Estimated by a model fitted to DFT

| formula | method | remark | work of separation [J/m²] |
|---|---|---|---|
| ZrS2 (0001)/KF (100) junction | ML-r²SCAN+rVV10 | - | 0.19 |
| Mo(110) on Sn-ended Zr2SnC(0001) (211 MAX structure) | ML-r²SCAN+rVV10 | this method has passed no lab check, and failed one on pairs that react | 3.62 |
| graphite-structured C (0001)/La (111) interface | ML-r²SCAN+rVV10 | this method failed its lab check | 0.82 |
| Y(0001) on SrF2(111) (fluorite structure) | ML-r²SCAN+rVV10 | this method failed a lab check: a work of adhesion's change between two substrates | 0.68 |
| LaZn (111)/hexagonal GaN (10-10) junction | ML-r²SCAN+rVV10 | this method failed a lab check: work of separation | 2.18 |
| HfRu (110)/ZrN (100) junction | ML-r²SCAN+rVV10 | - | 2.93 |
| δ-NbN (100)/BaNb7O9 (001) junction | ML-r²SCAN+rVV10 | - | 1.19 |
| LaCuO3 (11-20)/cubic LaAlO3 (110) junction | ML-r²SCAN+rVV10 | this method failed a lab check: work of separation | 3.59 |
| CuAl (001)/YP (100) junction | ML-r²SCAN+rVV10 | - | 1.76 |
| TiAl(101) on PtSi(111) (MnP structure) | ML-r²SCAN+rVV10 | this method has passed no lab check, and failed one on pairs that react | 3.18 |
| Zn (10-10)/AlSb (110) junction | ML-r²SCAN+rVV10 | this method failed a lab check: work of separation | 0.79 |
| Ta2Ni (101)/Al (100) junction | ML-r²SCAN+rVV10 | - | 4.26 |
| Co2FeAl (111)/AgInS2 (101) junction | ML-r²SCAN+rVV10 | this method failed a lab check: work of separation | 2.55 |
| P6/mmm TaB2(10-12) on Fm-3m TiC(100) | ML-r²SCAN+rVV10 | - | 3.86 |
| Nb3Pt (111)/cubic C (111) junction | ML-r²SCAN+rVV10 | this method failed a lab check: work of separation | 5.39 |
| I4/m Ti5Se4(110) on I41/amd Sn(110) | ML-r²SCAN+rVV10 | - | 0.88 |
| HfSiS (001)/Zr3Ge (100) junction | ML-r²SCAN+rVV10 | - | 1.81 |
| CoSi2 (110)/TiRe (100) junction | ML-r²SCAN+rVV10 | - | 4.99 |
| I4/mcm Mo2B(001) on I4/mmm Mn3Ga(001) | ML-r²SCAN+rVV10 | - | 5.13 |
| YGa2 (0001)/Ti (10-10) junction | ML-r²SCAN+rVV10 | - | 3.31 |
| Cu2GeTe3 (010)/PrOI (001) junction | ML-r²SCAN+rVV10 | this method failed a lab check: work of separation | 0.2 |
| Hf2Ge (101)/Er (10-10) junction | ML-r²SCAN+rVV10 | - | 2.75 |
| HoTe (100)/Ru2B3 (10-11) junction | ML-r²SCAN+rVV10 | - | 2.29 |
| LiB3O5 (100)/YCrO3 (100) junction | ML-r²SCAN+rVV10 | - | 1.99 |